At the ML-r2SCAN level, Na2SnWO6 in P21/c (at 300 K) shows a frequency below which phonons contribute 50% of κL of 71 cm^-1. According to ML-r2SCAN, BAlO3 in Pnma (at 300 K) has a frequency below which phonons contribute 50% of κL of 161 cm^-1. According to ML-r2SCAN+U, monoclinic LiFe(SeO4)2 in #12 (at 300 K) has a frequency below which phonons contribute 50% of κL of 63 cm^-1. At the ML-r2SCAN level, tetragonal CsNa3Li12Ge4O16 in #87 (at 300 K) shows a frequency below which phonons contribute 50% of κL of 48 cm^-1. At the ML-r2SCAN level, orthorhombic AgYPtS4 in #74 (at 300 K) shows a frequency below which phonons contribute 50% of κL of 35 cm^-1. According to ML-r2SCAN, orthorhombic sodium metagermanate (Na2GeO3) in #62 (at 300 K) has a frequency below which phonons contribute 50% of κL of 66 cm^-1. At the ML-r2SCAN level, monoclinic Ca3Al2P4 in #15 (at 300 K) shows a frequency below which phonons contribute 50% of κL of 58 cm^-1. According to ML-r2SCAN+rVV10, orthorhombic BiAsS3 in #62 (at 300 K) has a frequency below which phonons contribute 50% of κL of 32 cm^-1. According to ML-r2SCAN, CuCa2O3 in C2/m (at 300 K) has a frequency below which phonons contribute 50% of κL of 87 cm^-1. At the ML-r2SCAN level, rhombohedral Sr3YbInO6 in #167 (at 300 K) shows a frequency below which phonons contribute 50% of κL of 60 cm^-1. According to ML-r2SCAN+rVV10, orthorhombic Cs6Ni9Se8S4 in #69 (at 300 K) has a frequency below which phonons contribute 50% of κL of 36 cm^-1. At the ML-r2SCAN level, NaAgZr2F11 in P-1 (at 300 K) shows a frequency below which phonons contribute 50% of κL of 49 cm^-1. At the ML-r2SCAN level, Ca5Mg5AgSb3O18 in P21 (at 300 K) shows a frequency below which phonons contribute 50% of κL of 60 cm^-1. At the ML-r2SCAN level, rhombohedral RbRhO2 in #166 (at 300 K) shows a frequency below which phonons contribute 50% of κL of 127 cm^-1. At the ML-r2SCAN+rVV10 level, trigonal AgTcS4 in #164 (at 300 K) shows a frequency below which phonons contribute 50% of κL of 42 cm^-1. According to ML-r2SCAN+U, monoclinic Se2NiPtO6 in #14 (at 300 K) has a frequency below which phonons contribute 50% of κL of 49 cm^-1. According to ML-r2SCAN+rVV10, Gd2GeTe4 in P63mc (at 300 K) has a frequency below which phonons contribute 50% of κL of 28 cm^-1. At the ML-r2SCAN level, cubic BaCa6Sc2P8 in #198 (at 300 K) shows a frequency below which phonons contribute 50% of κL of 47 cm^-1. At the ML-r2SCAN+U level, tetragonal Zn3MnFe8S16 in #115 (at 300 K) shows a frequency below which phonons contribute 50% of κL of 43 cm^-1. At the ML-r2SCAN level, monoclinic Sc2Zn2SbAsO2 in #15 (at 300 K) shows a frequency below which phonons contribute 50% of κL of 58 cm^-1. At the ML-r2SCAN+U level, monoclinic GeFe2(PO4)2 in #14 (at 300 K) shows a frequency below which phonons contribute 50% of κL of 57 cm^-1. At the ML-r2SCAN+rVV10 level, tetragonal ordered AlP0.75As0.25 in #121 (at 300 K) shows a frequency below which phonons contribute 50% of κL of 73 cm^-1. According to ML-r2SCAN, Cu16GeSi7Se16S8 in Pm (at 300 K) has a frequency below which phonons contribute 50% of κL of 28 cm^-1. According to ML-r2SCAN+U, triclinic Ra3Co2Fe(CO3)6 in #2 (at 300 K) has a frequency below which phonons contribute 50% of κL of 43 cm^-1. At the ML-r2SCAN level, rhombohedral NaBa3RuO6 in #167 (at 300 K) shows a frequency below which phonons contribute 50% of κL of 49 cm^-1. According to ML-r2SCAN, Ag3TaSe3Te in R3m (at 300 K) has a frequency below which phonons contribute 50% of κL of 17 cm^-1. At the ML-r2SCAN level, tetragonal NdInS3 in #82 (at 300 K) shows a frequency below which phonons contribute 50% of κL of 37 cm^-1. According to ML-r2SCAN+rVV10, Ba2S3 in I41md (at 300 K) has a frequency below which phonons contribute 50% of κL of 39 cm^-1. At the ML-r2SCAN level, monoclinic Ba2Ca2Cd3O7 in #12 (at 300 K) shows a frequency below which phonons contribute 50% of κL of 46 cm^-1. According to ML-r2SCAN+rVV10, Ti2CdGeTe4 in I-42m (at 300 K) has a frequency below which phonons contribute 50% of κL of 35 cm^-1. According to ML-r2SCAN, rhombohedral Rb2Mg(SeO3)2 in #166 (at 300 K) has a frequency below which phonons contribute 50% of κL of 59 cm^-1. At the ML-r2SCAN level, orthorhombic Cs2Zn2Be2Si3O11 in #74 (at 300 K) shows a frequency below which phonons contribute 50% of κL of 48 cm^-1.